## interface between Sr(001) and Fe2P-type Pd2Si(10−11)
ML-r2SCAN+rVV10 results
remark: this method failed a lab check
W_sep: 2.02 J/m2

## P-4m2 InGaSb2(100) [zincblende (110)] covered by Cmcm InVO4(001)
ML-r2SCAN+rVV10 results
remark: this method failed a lab check
W_sep: 0.85 J/m2

## F-43m GaAs(100) covered by C2/c LuNbO4(010), coincidence cell 2
ML-r2SCAN+rVV10 results
remark: this method failed a lab check
W_sep: 0.71 J/m2

## Mo5P4 [I4/m], (310) surface
ML-r2SCAN results
work function: 4.52 eV

## La2CrVS6 [P21/c]
ML-r2SCAN+rVV10 results
average lattice thermal conductivity κL at 300 K without isotope scattering (Boltzmann transport equation, r2SCAN): 2.68 W/m·K

## Hf9NiMo7O26 [C2/c]
ML-r2SCAN+U results
G: 73 GPa

## rhombohedral Au2ScInO4 [R-3m]
ML-r2SCAN+U, with HSE06's ε∞ results
static k value: 10.5

## monoclinic Ba2Rh2Ga [C2/c], (11-2) surface
ML-r2SCAN+rVV10 results
E_surf: 0.79 J/m2

## Pnma MoO3(100) on Pmc21 ScAlN2(010) [wurtzite (10-10)]
ML-r2SCAN+rVV10 with HSE06 band edges results
Ev(film) - Ev(substrate): -2.00 eV

## ZnS/AlP1−xSbx (x = 0.6875) heterostructure grown on MgSe0.3125Te0.6875(001)
ML-HSE06 + spin-orbit coupling results
remark: this method failed a lab check
Ec(second layer) - Ec(first layer): 0.48 eV

## Ta7B2 [Pmmn], (001) surface
ML-r2SCAN results
work function: 4.20 eV

## orthorhombic AgSeAs4 [Pnma]
ML-r2SCAN results
effective hole mass: 0.73 m0

## RbRh3In5Al [R-3m], (0001) surface
ML-r2SCAN+rVV10 results
work function: 2.02 eV

## β-(AlxGa1−x)2O3 (x = 0.125)/β-Al1.25In0.25Ga0.5O3 heterostructure grown on β-In0.5Ga1.5O3(010)
an ML model of a dielectric-dependent hybrid + spin-orbit coupling results
remark: this method failed a lab check
Ev(first layer) - Ev(second layer): 0.21 eV

## orthorhombic Co2Pd2Te [Fdd2]
ML-r2SCAN results
estimated band gap: 0.00 eV

## C10H16I2N2O2 [P21/c], Sm on N's site
ML-HSE06 results
remark: further charges may be stable; 4f levels left out
transition level ε(0/−) measured from the VBM: 3.51 eV